A fitted model's guesses for materials that may not exist

When rutile-type RuO₂(101) on a cubic Laves phase MgCu₂(100) substrate is calculated with ML-r²SCAN+rVV10, the contact potential is 1.4 eV. We ran ML-r²SCAN+rVV10 on P63/mmc Cd(0001) on I4/mcm Hf2Ge(112) and found that its contact potential is 0.2 eV. We ran ML-r²SCAN+rVV10 on Pm-3n V3Si(100) on Fm-3m Pd(111) and found that its contact potential is -1.4 eV. We ran ML-r²SCAN+rVV10 on orthorhombic IrSi(101) on a hexagonal Mg(0001) substrate and found that its contact potential is 1.2 eV. When hexagonal MoP(10-10) on a tetragonal Hf₂Ge(211) substrate is calculated with ML-r²SCAN+rVV10, the contact potential is 1.3 eV. When hexagonal MoP(10-10) on a trigonal Ni₂In₃(0001) substrate is calculated with ML-r²SCAN+rVV10, the contact potential is 1.1 eV. When tetragonal Sn(101) on a tetragonal Nb₄N₅(001) substrate is calculated with ML-r²SCAN+rVV10, the contact potential is 1.3 eV. We ran ML-r²SCAN+rVV10 on hexagonal WC(11-20) on a Mn5Si3-type Y₅Si₃(0001) substrate and found that its contact potential is 2.0 eV. We ran ML-r²SCAN+rVV10 on tetragonal TaTe₄(100) on a fcc Cu(111) substrate, fit 3 and found that its contact potential is -0.1 eV. We ran ML-r²SCAN+rVV10 on tetragonal TiH₂(101) on a B2 SmRh(110) substrate and found that its contact potential is 0.7 eV. When pyrochlore Bi₂Ru₂O₇(110) on a C49 ZrSi₂(001) substrate is calculated with ML-r²SCAN+rVV10, the contact potential is 0.3 eV. We ran ML-r²SCAN+rVV10 on P6/mmm La10Si8O3(10-10) on I4/mcm CuAl2(110) and found that its contact potential is -1.7 eV. When tetragonal Mo₅Si₃(101) on a D019 Ti₃Al(0001) substrate, fit 2 is calculated with ML-r²SCAN+rVV10, the contact potential is 0.2 eV. We ran ML-r²SCAN+rVV10 on P63/mmc La(0001) on I41/amd Mo2N(001), fit 4 and found that its contact potential is -0.3 eV. When Cmcm LaRh(010) on P63/mmc AuSn(10-11) is calculated with ML-r²SCAN+rVV10, the contact potential is -1.8 eV. When trigonal IrGe₄(10-11) on a hexagonal Ru(0001) substrate is calculated with ML-r²SCAN+rVV10, the contact potential is -0.4 eV. When P213 CoSi(111) on P42/mnm IrO2(110) is calculated with ML-r²SCAN+rVV10, the contact potential is -1.1 eV. We ran ML-r²SCAN+rVV10 on Pu2C3-type Y₂C₃(100) on a tetragonal Ti₃Ge(110) substrate and found that its contact potential is -0.6 eV. When hexagonal WC(11-20) on a trigonal PtSe₂(0001) substrate is calculated with ML-r²SCAN+rVV10, the contact potential is -0.3 eV. When tetragonal TaP(001) on a hexagonal close-packed Lu(0001) substrate is calculated with ML-r²SCAN+rVV10, the contact potential is 1.0 eV. When body-centered cubic Li(110) on a WP(10-11) [P-6m2] substrate is calculated with ML-r²SCAN+rVV10, the contact potential is -1.3 eV. We ran ML-r²SCAN+rVV10 on rhombohedral PtTe(0001) on an orthorhombic CaAg(010) substrate and found that its contact potential is 2.0 eV. When I41/amd Sn(110) on P63/mmc Hf(10-10) is calculated with ML-r²SCAN+rVV10, the contact potential is 0.5 eV. When NaCl-type TbTe(100) on a cubic ZrIr₃(100) substrate is calculated with ML-r²SCAN+rVV10, the contact potential is -1.8 eV.